Estimated by a model fitted to DFT

At the ML-DFT-HSE06 level, In on Hf's site next to Ti on Hf's site in HfO2 in Pca21 (remark: shallow levels aren't counted) shows a (2−/3−) triple acceptor level above the valence band of 5.35 eV.
At the ML-DFT-HSE06 level, As on Si's site next to Pd on Si's site in diamond cubic Si in Fd-3m (remark: shallow levels aren't counted) shows a (+/0) donor level above the valence band of 0.55 eV.
At the ML-DFT-HSE06 level, the complex formed by O substituting for N and a Cr interstitial defect in h-boron nitride (remark: shallow levels aren't counted) shows a (0/−) acceptor level above the valence band of 5.11 eV.